Surrogate-model predictions

At the estimated r²SCAN+rVV10 level, Pm-3m Ni3Si(110) on P42/mnm V8N(100) shows a work of separation W_sep of 5.53 J/m2.
At the estimated r²SCAN+rVV10 level, bcc Nb (110) on half-Heusler VFeSb (110) (remark: this method failed a lab check: work of separation) shows a work of separation W_sep of 3.89 J/m2.
At the estimated r²SCAN+rVV10 level, TiSi2 (021) (Cmcm) on tetragonal ZrO2 (100) (remark: this method failed a lab check: work of separation) shows a work of separation W_sep of 1 J/m2.
According to estimated r²SCAN+rVV10, cubic MgAl2O4 (111) on orthorhombic InVO4 (010) has a work of separation W_sep of 1.36 J/m2.
At the estimated r²SCAN+rVV10 level, P42/n Nb3Si(100) on Pm-3m Po(100) shows a work of separation W_sep of 2.06 J/m2.
At the estimated r²SCAN+rVV10 level, cubic GeTe (110) on monoclinic As2Se3 (010) shows a work of separation W_sep of 0.38 J/m2.
According to estimated r²SCAN+rVV10, tetragonal Ca3BN3 (110) on orthorhombic Ge2ON2 (110) has a work of separation W_sep of 2.03 J/m2.
According to estimated r²SCAN+rVV10, the RuB2 (210)–Ni (001) interface (remark: this method has passed no lab check, and failed one on pairs that react) has a work of separation W_sep of 4.1 J/m2.
At the estimated r²SCAN+rVV10 level, orthorhombic ScAlN2 (010) [wurtzite (10-10)] on rhombohedral RbLaS2 (10-11) shows a work of separation W_sep of 1.13 J/m2.
At the estimated r²SCAN+rVV10 level, fcc Co (111) on palmierite-type Sr3V2O8 (0001) (remark: this method failed a lab check: work of separation) shows a work of separation W_sep of 0.59 J/m2.
According to estimated r²SCAN+rVV10, hexagonal LaGa2 (0001) on tetragonal Cs2HgO2 (101) (remark: this method failed a lab check: work of separation) has a work of separation W_sep of 1.97 J/m2.
According to estimated r²SCAN+rVV10, the Mo2N (001)–Sc (0001) interface (remark: this method has passed no lab check, and failed one on pairs that react) has a work of separation W_sep of 3.82 J/m2.